* Zr9Cr4O3 (zirconium chromium oxide) [P6_3/mmc]: ML-r²SCAN width of the largest phonon bandgap 113 1/cm
* FeIn2SnO6 (iron indium tin oxide) [R3]: ML-r²SCAN+U width of the largest phonon bandgap 19 1/cm
* RbSnSbTe3 [P2_1/m]: ML-r²SCAN width of the largest phonon bandgap 5 1/cm
* LiGe2N3 [I-4]: ML-r²SCAN width of the largest phonon bandgap 109 1/cm
* Ag2ScInSe4 (silver scandium indium selenide) [I-4]: ML-r²SCAN+rVV10 width of the largest phonon bandgap 53 1/cm
* Ra2HgS3 (radium mercury sulfide) [Pnma]: ML-r²SCAN+rVV10 width of the largest phonon bandgap 19 1/cm
* Ba4TlLaO8 (barium thallium lanthanum oxide) [Cmmm]: ML-r²SCAN width of the largest phonon bandgap 18 1/cm
* Mg4ZrZnTeO10 [C222]: ML-r²SCAN width of the largest phonon bandgap 14 1/cm
* YZnTe2 (yttrium zinc telluride) [Fmm2]: ML-r²SCAN+rVV10 width of the largest phonon bandgap 6 1/cm
* BaMgAsF [P4/nmm]: ML-r²SCAN width of the largest phonon bandgap 6 1/cm
* IrAs3O9 [P-1]: ML-r²SCAN width of the largest phonon bandgap 105 1/cm
* Ba4NdCo3O12 (barium neodymium cobalt oxide) [R-3m]: ML-r²SCAN+U width of the largest phonon bandgap 49 1/cm